Estimates for ideal, clean interfaces

estimated r²SCAN+rVV10 gives tetragonal TiAl(110) with a body-centered tetragonal In(001) overlayer an ideal work of separation (W_sep) of 2 J/m². estimated r²SCAN+rVV10 gives trigonal BaMg2As2(0001) with a scheelite-type SrZnF4(001) overlayer an ideal work of separation (W_sep) of 0.8 J/m². estimated r²SCAN+rVV10 predicts that bcc Na(111) with a hcp Lu(0001) overlayer has an ideal work of separation (W_sep) of 1.1 J/m². estimated r²SCAN+rVV10 gives P63/mmc Sm(0001) on Pnma Sr2Sn(101) (remark: this method failed a lab check: work of separation) an ideal work of separation (W_sep) of 1.4 J/m². estimated r²SCAN+rVV10 gives Fm-3m KBr(110) on P42/nmc ZrO2(101) an ideal work of separation (W_sep) of 0.5 J/m². estimated r²SCAN+rVV10 gives cubic InP(110) with a tetragonal Mo3B2(100) overlayer (remark: this method failed a lab check: work of separation) an ideal work of separation (W_sep) of 2.7 J/m². estimated r²SCAN+rVV10 gives tetragonal Ba4As2O(001) with an orthorhombic Co2Si(100) overlayer (remark: this method failed a lab check: work of separation) an ideal work of separation (W_sep) of 2.3 J/m². estimated r²SCAN+rVV10 predicts that hexagonal Ta4AlC3(0001) with a L12 Ni3Si(110) overlayer has an ideal work of separation (W_sep) of 5.1 J/m². estimated r²SCAN+rVV10 gives MoSi2-type TaNi2(001) with a hexagonal Y5Ge3(10-10) overlayer an ideal work of separation (W_sep) of 3.6 J/m². estimated r²SCAN+rVV10 gives hcp Tl(10-11) with a TiSi2(010) [Fddd] overlayer an ideal work of separation (W_sep) of 1.2 J/m². estimated r²SCAN+rVV10 predicts that hexagonal TaS2(0001) with a cubic Pd13Te3(100) overlayer has an ideal work of separation (W_sep) of 1.4 J/m². estimated r²SCAN+rVV10 predicts that orthorhombic GdAlO3(001) with a c-BN(110) overlayer has an ideal work of separation (W_sep) of 2.4 J/m². estimated r²SCAN+rVV10 gives rhombohedral Bi2Se3(0001) with a hexagonal HfB2(10-11) overlayer (remark: this method failed a lab check: work of separation) an ideal work of separation (W_sep) of 1.1 J/m². estimated r²SCAN+rVV10 gives rutile RuO2(101) with a cubic TmAu(100) overlayer an ideal work of separation (W_sep) of 4.6 J/m². estimated r²SCAN+rVV10 predicts that Pm-3m Cu3Au(100) on P6/mmm LaGa2(10-12) has an ideal work of separation (W_sep) of 2.6 J/m². estimated r²SCAN+rVV10 predicts that TaN(10-10) [P-62m] with a tetragonal CoSn2(110) overlayer has an ideal work of separation (W_sep) of 2.4 J/m². estimated r²SCAN+rVV10 predicts that monoclinic BiVO4(11-1) with a WC-type ZrTe(11-20) overlayer (remark: this method failed a lab check: work of separation) has an ideal work of separation (W_sep) of 1.5 J/m². estimated r²SCAN+rVV10 predicts that tetragonal YSi2(103) with a L10 MnPt(110) overlayer has an ideal work of separation (W_sep) of 3.2 J/m². estimated r²SCAN+rVV10 predicts that β-W(110) with a tetragonal TaO2(100) overlayer has an ideal work of separation (W_sep) of 2.4 J/m². estimated r²SCAN+rVV10 gives monoclinic PbTi3O7(001) with a cubic Ba3SnO(100) overlayer (remark: this method failed a lab check: work of separation) an ideal work of separation (W_sep) of 2.1 J/m². estimated r²SCAN+rVV10 gives Pbam Bi2Al4O9(100) on Fm-3m Rb2S(110) an ideal work of separation (W_sep) of 0.9 J/m². estimated r²SCAN+rVV10 gives AlB2-type YSi2(11-20) with a tetragonal TaAs(103) overlayer an ideal work of separation (W_sep) of 1.6 J/m². estimated r²SCAN+rVV10 gives trigonal ZrTe2(0001) with a hexagonal Nd(0001) overlayer an ideal work of separation (W_sep) of 1.5 J/m². estimated r²SCAN+rVV10 predicts that Ag(001) in contact with CaZrO3(001) (orthorhombic perovskite structure) (remark: this method failed a lab check: a work of adhesion's change between two substrates) has a separation work of 0.8 J/m². estimated r²SCAN+rVV10 gives Fm-3m CaO(100) on R-3m KLaTe2(0001) an ideal work of separation (W_sep) of 0.2 J/m². estimated r²SCAN+rVV10 predicts that cubic TaN(100) with a cubic ZrC(100) overlayer has an ideal work of separation (W_sep) of 1.9 J/m². estimated r²SCAN+rVV10 gives loellingite FeAs2(101) with a hexagonal NbN(10-10) overlayer (remark: this method failed a lab check: work of separation) an ideal work of separation (W_sep) of 2.1 J/m². estimated r²SCAN+rVV10 gives triclinic CaGe2O5(010) with a γ′-Cu3Al(100) overlayer (remark: this method failed a lab check: work of separation) an ideal work of separation (W_sep) of 1 J/m². estimated r²SCAN+rVV10 predicts that Fm-3m Ir(111) on P21/m Pt6Si5(001) has an ideal work of separation (W_sep) of 4.6 J/m². estimated r²SCAN+rVV10 gives cubic ScAl3(111) with a hexagonal CuS(0001) overlayer an ideal work of separation (W_sep) of 1.9 J/m². estimated r²SCAN+rVV10 predicts that WC-type ZrTe(10-10) with a monoclinic Ta2Se3(10-1) overlayer has an ideal work of separation (W_sep) of 0.3 J/m². estimated r²SCAN+rVV10 gives rhombohedral ZnTiO3(10-14) with a c-BN(110) overlayer an ideal work of separation (W_sep) of 2 J/m².